Surrogate-model predictions

{"compound": "ZrO2", "space_group": "P42/nmc", "system": "silicon migration by the interstitial mechanism, tetragonal, charge +2", "method": "ML-predicted r2SCAN", "migration energy [eV]": 1.77}
{"compound": "SiC", "space_group": "F-43m", "system": "Au_Si-V_Si pair carrying total charge +1, 3C", "method": "ML-r2SCAN", "migration enthalpy [eV]": 4.49}